Machine-learning estimates, not calculations

palmierite-type Ba$_{3}$V$_{2}$O$_{8}$(0001) on a hexagonal GaN(11$\bar{2}$0) substrate | surrogate r2SCAN+rVV10 | work of separation 0.72 J/m²
hexagonal Tc(10$\bar{1}$0) on a tetragonal ZnF$_{2}$(100) substrate | surrogate r2SCAN+rVV10 (remark: this method failed a lab check: work of separation) | work of separation 0.97 J/m²
R-3m Sb(01-15) on Pm-3m ScPt(110) | surrogate r2SCAN+rVV10 | work of separation 1.42 J/m²
trigonal BaZnO$_{2}$(0001) on a columbite MgNb$_{2}$O$_{6}$(100) substrate | surrogate r2SCAN+rVV10 | work of separation 1.87 J/m²
hexagonal Sr(0001) on a SiO$_{2}$(101) [P4$_{1}$2$_{1}$2] substrate | surrogate r2SCAN+rVV10 (remark: this method failed a lab check: work of separation) | work of separation 2.92 J/m²
cubic ZnSe$_{2}$(110) on a cubic InSb(110) substrate | surrogate r2SCAN+rVV10 | work of separation 0.98 J/m²
I4/mmm In(110) on Pm-3m LaPb3(100) | surrogate r2SCAN+rVV10 | work of separation 1.19 J/m²
cubic RuGe(100) on a layered antiperovskite Na$_{4}$OI$_{2}$(001) substrate | surrogate r2SCAN+rVV10 | work of separation 0.84 J/m²
tetragonal Zr$_{9}$S$_{2}$(001) on an orthorhombic Ca$_{2}$Sn(100) substrate | surrogate r2SCAN+rVV10 (remark: this method failed a lab check: work of separation) | work of separation 1.96 J/m²
P-3m1 Co2AlSi2(11-20) on Fd-3m HfMo2(110) | surrogate r2SCAN+rVV10 | work of separation 4.18 J/m²
cubic Ir(110) on a hexagonal PtSb(10$\bar{1}$1) substrate | surrogate r2SCAN+rVV10 | work of separation 3.63 J/m²
monoclinic Pt$_{6}$Si$_{5}$(001) on a face-centered cubic Ni(111) substrate | surrogate r2SCAN+rVV10 | work of separation 4.16 J/m²
P4/mcc TaTe4(100) on P63/mmc Tl(10-10) | surrogate r2SCAN+rVV10 | work of separation 0.65 J/m²
rutile RuO$_{2}$(110) on a rhombohedral TlSbTe$_{2}$(0001) substrate | surrogate r2SCAN+rVV10 (remark: this method failed a lab check: work of separation) | work of separation 0.58 J/m²
tetragonal ZrSiSe(001) on a rock-salt TbN(100) substrate | surrogate r2SCAN+rVV10 (remark: this method failed a lab check: work of separation) | work of separation 0.76 J/m²
tetragonal AgAlSe$_{2}$(101) on a tetragonal La$_{2}$O$_{2}$Te(103) substrate | surrogate r2SCAN+rVV10 | work of separation 0.75 J/m²
Fm-3m KF(100) on Fm-3m PbSe(100) | surrogate r2SCAN+rVV10 | work of separation 0.26 J/m²
tetragonal CuAu(101) on a hexagonal LaGa$_{2}$(10$\bar{1}$2) substrate | surrogate r2SCAN+rVV10 | work of separation 2.37 J/m²
hexagonal Zr(10$\bar{1}$0) on a hexagonal BeO(0001)A substrate | surrogate r2SCAN+rVV10 (remark: this method failed a lab check: work of separation) | work of separation 2.44 J/m²
cubic SiC$_{2}$N$_{4}$(100) on a tetragonal Ba$_{3}$In$_{2}$O$_{6}$(001) substrate | surrogate r2SCAN+rVV10 | work of separation 0.53 J/m²
cubic CuI(100) on a cubic SrF$_{2}$(110) substrate | surrogate r2SCAN+rVV10 | work of separation 0.34 J/m²
Cr(110) on B-ended YB2(0001) (aluminium diboride structure) | surrogate r2SCAN+rVV10 (remark: this method has passed no lab check, and failed one on pairs that react) | work of separation 6.17 J/m²
bcc Mo(100) on a hexagonal Zr(0001) substrate | surrogate r2SCAN+rVV10 | work of separation 4.78 J/m²
P4/mmm CuAu(001) on I4/mmm HfH2(101) | surrogate r2SCAN+rVV10 | work of separation 2.92 J/m²